CdP2 (No. 96)
functional: ML-r²SCAN shifted to the HSE06 gap
real part of the refractive index for E ∥ c at 589 nm: 3.3

RbFeTe2 (No. 15)
functional: ML-r²SCAN+rVV10 shifted to the HSE06 gap
real part of the refractive index for E ∥ c at 589 nm: 3.3

Ag2GeI2Cl2 (No. 139)
functional: ML-r²SCAN+rVV10 shifted to the HSE06 gap
real part of the refractive index for E ∥ c at 589 nm: 2.6

ThGaTaO6 (P-31c)
functional: ML-r²SCAN shifted to the HSE06 gap
real part of the refractive index for E ∥ c at 589 nm: 2.0

BaAg2MnAs2O8 (P-3)
functional: ML-r²SCAN+U shifted to the HSE06 gap
real part of the refractive index for E ∥ c at 589 nm: 1.9

La3LiSiS7 (No. 173)
functional: ML-r²SCAN shifted to the HSE06 gap
real part of the refractive index for E ∥ c at 589 nm: 2.5

Co(GaF4)2 (No. 15)
functional: ML-r²SCAN+U+rVV10 shifted to the HSE06 gap
real part of the refractive index for E ∥ c at 589 nm: 1.5

RbKCeCl6 (P-31c)
functional: ML-r²SCAN+rVV10 shifted to the HSE06 gap
real part of the refractive index for E ∥ c at 589 nm: 1.7

K2SrNb2O7 (No. 139)
functional: ML-r²SCAN shifted to the HSE06 gap
real part of the refractive index for E ∥ c at 589 nm: 2.1

RaMgBiH (No. 156)
functional: ML-r²SCAN shifted to the HSE06 gap + SOC
real part of the refractive index for E ∥ c at 589 nm: 3.4

FrGaH3 (No. 12)
functional: ML-r²SCAN shifted to the HSE06 gap
real part of the refractive index for E ∥ c at 589 nm: 1.9

EuV2O6(IO3) (Pbcm)
functional: ML-r²SCAN shifted to the HSE06 gap
real part of the refractive index for E ∥ c at 589 nm: 2.2

SrFeOS (No. 36)
functional: ML-r²SCAN shifted to the HSE06 gap
real part of the refractive index for E ∥ c at 589 nm: 2.2

Ca2InAgAs2Se7 (No. 121)
functional: ML-r²SCAN+rVV10 shifted to the HSE06 gap
real part of the refractive index for E ∥ c at 589 nm: 3.6

BeB2O4 (P21/c)
functional: ML-r²SCAN shifted to the HSE06 gap
real part of the refractive index for E ∥ c at 589 nm: 1.7

NdAuO3 (Pnma)
functional: ML-r²SCAN+U shifted to the HSE06 gap
real part of the refractive index for E ∥ c at 589 nm: 2.5